{"compound": "1L-HfS2 on a HfSiS electrode", "method": "ML-r2SCAN+rVV10 with HSE06 band edges", "remark": "this method failed a lab check", "Schottky barrier Φ_n [eV]": 0.25}
{"compound": "1L-Bi2Se3 on a HfN(100) electrode", "method": "ML-r2SCAN+rVV10 with HSE06 band edges", "remark": "this method failed a lab check", "Schottky barrier Φ_n [eV]": -0.88}
{"compound": "1L-MoTe2 on a graphite electrode", "method": "ML-r2SCAN+rVV10 with HSE06 band edges", "remark": "this method failed a lab check", "Schottky barrier Φ_n [eV]": 0.85}
{"compound": "1L-ZrS2 on an Ir(110) electrode", "method": "ML-r2SCAN+rVV10 with HSE06 band edges", "remark": "this method failed a lab check", "Schottky barrier Φ_n [eV]": 0.69}